A fitted model's guesses for materials that may not exist (not first-principles results).

| Compound | Space group | Functional | Remark | Result |
|---|---|---|---|---|
| GaN₅Sr₆ | P6₃/mcm, No. 193 | ML-r2SCAN | - | static permittivity 15.1 |
| rhombohedral CuAlO₂(011̄2) covered by cubic TiRu(100) | - | ML-r2SCAN+rVV10 | this method failed a lab check | work of separation 2.18 J/m² |
| amorphous Si37Al33Mg30 oxide | - | ML-r2SCAN | a learned potential made the glass | estimated gap with tail states 4.22 eV |
| BFe₄Pr | P6₃/mmc, No. 194 | ML-r2SCAN | - | shear modulus 69 GPa |